formula; method; electron barrier [eV]
Cd (0001)/Sr₂TiO₄ (001); ML-r2SCAN+rVV10 with HSE06 band edges; 0.87